# Learned estimates of DFT results (not simulated directly)

Crystal & Space group & Case & Method & Remark & Result \\
\hline
amorphous Se-B-Ba (28 at.% B and 26 at.% Ba, balance Se) & - & - & ML-r2SCAN+rVV10 & a learned potential made the glass & mass density 4.52 g/cm³ \\
amorphous Bi55Sr37Nb8 oxide & - & - & ML-r2SCAN+rVV10 & a learned potential made the glass & energy of formation ΔE$_f$ -2.05 eV/atom \\
LuInSe2 & R-3m & (0001) surface & ML-r2SCAN+rVV10 & - & VBM depth below vacuum 4.27 eV \\
VNi$_2$Ga contact to Si(100), with C segregated at the interface & - & - & ML-DFT (r2SCAN) & - & interfacial energy 0.46 J/m^2 \\
tricalcium divanadate & Cmce, no. 64 & neutral vacant O site ($\mathrm{Va_{O}}$), O-rich & ML-r2SCAN+rVV10 & - & defect formation enthalpy ΔH$_f$ 5.61 eV \\
BaZrN2 & P4/nmm & C on N's site & ML-r2SCAN with HSE06 band edges & further charges may be stable & acceptor ionization energy (0/1-) 0.80 eV \\
tetragonal lanthanum orthoniobate & - & Nb interstitial ($\mathrm{Nb_{i}}$) & ML-r2SCAN with HSE06 band edges & further charges may be stable & acceptor ionization energy (0/1-) 4.79 eV \\
amorphous SiMgNbON (28.6 at.% Si, 9.5 at.% Mg, 1.6 at.% Nb, 39.2 at.% O and 21.1 at.% N) & - & - & ML-DFT (r2SCAN) & a learned potential made the glass & per-atom formation energy -2.20 eV/atom \\